crystal, method, remark, hole barrier from the first layer into the second [eV]
Al0.6875Ga0.3125As0.375Sb0.625/In0.6875Ga0.3125As0.6875Sb0.3125 heterojunction on a (001) InAs substrate, ML-HSE06 + spin-orbit coupling, this method failed a lab check, -0.08
InAs/In0.25Ga0.75As on In0.125Al0.875Sb(001), ML-HSE06 + spin-orbit coupling, this method failed a lab check, -0.27
ZnSTe (12.5% Te)/AlAsP (43.75% P) heterojunction on a (110) GaP substrate, ML-HSE06 + spin-orbit coupling, this method failed a lab check, -0.53
In0.375Al0.5Ga0.125Sb/AlGaSb (87.5% Al) heterojunction on a (001) GaSb substrate, ML-HSE06 + spin-orbit coupling, this method failed a lab check, 0.28
InGaAs (6.25% In)/In0.5625Al0.3125Ga0.125P heterojunction on a (001) In0.0625Ga0.9375As substrate, ML-HSE06 + spin-orbit coupling, this method failed a lab check, 0.64
AlGaAs (50% Al)/ZnMgSe (6.25% Zn) heterojunction on a (001) GaSb substrate, ML-HSE06 + spin-orbit coupling, this method failed a lab check, 1.68
Ge0.875Sn0.125/Si0.875Ge0.0625Sn0.0625 on Si0.71875Ge0.1875Sn0.09375(001), ML-HSE06 + spin-orbit coupling, this method failed a lab check, 0.86
AlAsP (93.75% P)/InGaAs (31.25% In) heterojunction on a (001) GaAs substrate, ML-HSE06 + spin-orbit coupling, this method failed a lab check, -1.01
GaAsSb (62.5% Sb)/GaAsSb (31.25% Sb) heterojunction on a (001) GaSb substrate, ML-HSE06 + spin-orbit coupling, this method failed a lab check, 0.03
MgSSe (43.75% Se)/In0.375Al0.5625Ga0.0625As0.125P0.875 heterojunction on a (110) Ge substrate, ML-HSE06 + spin-orbit coupling, this method failed a lab check, -1.57
In0.3125Ga0.6875As0.1875Sb0.8125/InAlAs (81.25% In) heterojunction on a (110) GaSb substrate, ML-HSE06 + spin-orbit coupling, this method failed a lab check, 0.63
CdZnO (25% Cd)/In0.1875Al0.375Ga0.4375N heterojunction on a (0001) ZnO substrate, ML-HSE06 + spin-orbit coupling, this method failed a lab check, 0.25
In0.25Al0.75As0.5P0.5/In0.375Al0.625As0.75P0.25 heterojunction on a (001) GaAs substrate, ML-HSE06 + spin-orbit coupling, this method failed a lab check, -0.29
ZnS0.0625Se0.875Te0.0625/In0.4375Al0.5625Sb on Ge(110), ML-HSE06 + spin-orbit coupling, this method failed a lab check, -1.91
gallium arsenide/AlAsSb (6.25% Sb) heterojunction on a (001) InP substrate, ML-HSE06 + spin-orbit coupling, this method failed a lab check, 0.49
InGaAs (43.75% In)/InGaAs (31.25% In) heterojunction on a (001) GaAs substrate, ML-HSE06 + spin-orbit coupling, this method failed a lab check, 0.03
ZnCdSe (62.5% Zn)/InGaAs (25% In) heterojunction on a (001) GaAs substrate, ML-HSE06 + spin-orbit coupling, this method failed a lab check, -0.85
InGaAs (81.25% In)/InGaAs (87.5% In) heterojunction on a (001) ZnTe substrate, ML-HSE06 + spin-orbit coupling, this method failed a lab check, 0.02
In0.1875Al0.8125As0.1875Sb0.8125/Hg0.625Mg0.375Se0.5Te0.5 heterojunction on a (001) GaSb substrate, ML-HSE06 + spin-orbit coupling, this method failed a lab check, 0.39
CdMgTe (75% Cd)/CdMgTe (25% Cd) heterojunction on a (001) CdTe substrate, ML-HSE06 + spin-orbit coupling, this method failed a lab check, 0.32
InAsP (37.5% P)/In0.25Al0.75As0.375Sb0.625 heterojunction on a (001) InP substrate, ML-HSE06 + spin-orbit coupling, this method failed a lab check, -0.39
InGaAs (12.5% In)/In0.1875Al0.3125Ga0.5As heterojunction on a (110) GaAs substrate, ML-HSE06 + spin-orbit coupling, this method failed a lab check, 0.14
In0.625Ga0.375As0.6875P0.3125/Al0.75Ga0.25P0.3125Sb0.6875 heterojunction on a (001) InP0.8125Sb0.1875 substrate, ML-HSE06 + spin-orbit coupling, this method failed a lab check, -0.16
Zn0.0625Mg0.9375S/Si0.28125Ge0.65625Sn0.0625 on GaAs(001), ML-HSE06 + spin-orbit coupling, this method failed a lab check, -2.45